Machine-learning estimates, not calculations

AgMg(110) on Ni2B(112) (CuAl2 structure) / ML-predicted r2SCAN+rVV10 (remark: this method has passed no lab check, and failed one on pairs that react) / separation work: 2.97 J/m2
orthorhombic Sr3As4 (010) covered by orthorhombic OsP2 (001) / ML-predicted r2SCAN+rVV10 / ideal work of separation (W_sep): 1.62 J/m2
Ti (0001) on an antifluorite-type Li2O (111) substrate / ML-predicted r2SCAN+rVV10 (remark: this method failed a lab check: a work of adhesion's change between two substrates) / separation work: 1.07 J/m2
cubic RuS2 (100) covered by L12 HfIr3 (100) / ML-predicted r2SCAN+rVV10 (remark: this method failed a lab check: work of separation) / ideal work of separation (W_sep): 3.52 J/m2
B2 TiRe (111) covered by trigonal SiTe2 (0001) / ML-predicted r2SCAN+rVV10 / ideal work of separation (W_sep): 2.89 J/m2
I4/mmm Sr4As2O(001) on I4/mmm Ca4P2O(001) / ML-predicted r2SCAN+rVV10 / ideal work of separation (W_sep): 0.8 J/m2
orthorhombic BaBr2 (100) covered by ε-ZnO2H2 (101) / ML-predicted r2SCAN+rVV10 / ideal work of separation (W_sep): 0.76 J/m2
Ir (111) on a scheelite-type BaWO4 (101) substrate / ML-predicted r2SCAN+rVV10 (remark: this method failed a lab check: a work of adhesion's change between two substrates) / separation work: 0.63 J/m2
P63/mmc Ru(0001) on Pm-3m KTaO3(110) / ML-predicted r2SCAN+rVV10 (remark: this method failed a lab check: work of separation) / ideal work of separation (W_sep): 1.24 J/m2
rhombohedral RbSmO2 (10-11) covered by monoclinic Nb2Se (001) / ML-predicted r2SCAN+rVV10 (remark: this method failed a lab check: work of separation) / ideal work of separation (W_sep): 0.77 J/m2
rhombohedral Bi2Se3 (0001) covered by hexagonal TaB2 (0001) / ML-predicted r2SCAN+rVV10 (remark: this method failed a lab check: work of separation) / ideal work of separation (W_sep): 2.57 J/m2
orthorhombic LaRh (001) covered by tetragonal CoPt (100) / ML-predicted r2SCAN+rVV10 / ideal work of separation (W_sep): 3.63 J/m2
hexagonal WC (11-20) covered by tetragonal CuAl2 (110) / ML-predicted r2SCAN+rVV10 / ideal work of separation (W_sep): 3.64 J/m2
P4/mbm Hf3Si2(100) on P3121 Te(10-10) / ML-predicted r2SCAN+rVV10 (remark: this method failed a lab check: work of separation) / ideal work of separation (W_sep): 2.82 J/m2
V (110) on a GeO2 (100) (rutile type) substrate / ML-predicted r2SCAN+rVV10 (remark: this method failed a lab check: a work of adhesion's change between two substrates) / separation work: 4.97 J/m2
rhombohedral La4Ti3O12 (01-12) covered by hexagonal CrSb (0001) / ML-predicted r2SCAN+rVV10 (remark: this method failed a lab check: work of separation) / ideal work of separation (W_sep): 1.79 J/m2
rhombohedral Ba3As2O8 (01-12) covered by C49 ZrSi2 (010) / ML-predicted r2SCAN+rVV10 (remark: this method failed a lab check: work of separation) / ideal work of separation (W_sep): 1.13 J/m2
Pmmn CuTe(001) on P63/mmc MoSe2(0001) / ML-predicted r2SCAN+rVV10 (remark: this method failed a lab check: work of separation) / ideal work of separation (W_sep): 0.29 J/m2
monoclinic Al2O3 (100) covered by α-Pa (110) / ML-predicted r2SCAN+rVV10 (remark: this method failed a lab check: work of separation) / ideal work of separation (W_sep): 1.31 J/m2
B2 VTc (110) covered by rock-salt PaN (111) / ML-predicted r2SCAN+rVV10 / ideal work of separation (W_sep): 4.35 J/m2
rhombohedral Ti5Al2C3 (0001) covered by orthorhombic Ti6Ge5 (110) / ML-predicted r2SCAN+rVV10 / ideal work of separation (W_sep): 4.06 J/m2
cubic Nb3Sn (110) covered by hexagonal Co (10-10) / ML-predicted r2SCAN+rVV10 / ideal work of separation (W_sep): 4.21 J/m2
orthorhombic LaYO3 (001) covered by orthorhombic ThSe2 (101) / ML-predicted r2SCAN+rVV10 / ideal work of separation (W_sep): 1.21 J/m2
cubic SrTl (111) covered by tetragonal Ba2Nb5O9 (001) / ML-predicted r2SCAN+rVV10 / ideal work of separation (W_sep): 1.61 J/m2
tetragonal NdOBr (001) covered by L12 ThRh3 (111) / ML-predicted r2SCAN+rVV10 (remark: this method failed a lab check: work of separation) / ideal work of separation (W_sep): 0.58 J/m2
Pm-3m TiRu(111) on I4/mcm Ta2Ni(110) / ML-predicted r2SCAN+rVV10 / ideal work of separation (W_sep): 5.08 J/m2
fcc Pd (100) covered by tetragonal Ir3Si (001) / ML-predicted r2SCAN+rVV10 / ideal work of separation (W_sep): 4.6 J/m2
trigonal TiS2 (0001) covered by cubic SrTe (100) / ML-predicted r2SCAN+rVV10 / ideal work of separation (W_sep): 0.44 J/m2
orthorhombic Ag3PS4 (100) covered by cubic CdTe (110) / ML-predicted r2SCAN+rVV10 / ideal work of separation (W_sep): 0.54 J/m2
cubic LiBr (110) covered by rhombohedral Y6WO12 (10-11) / ML-predicted r2SCAN+rVV10 / ideal work of separation (W_sep): 0.89 J/m2
α-NdB3O6 (10-1) covered by cubic GaAs (100) / ML-predicted r2SCAN+rVV10 / ideal work of separation (W_sep): 0.47 J/m2
tetragonal TiGa3 (112) covered by bcc Li (110) / ML-predicted r2SCAN+rVV10 / ideal work of separation (W_sep): 1.74 J/m2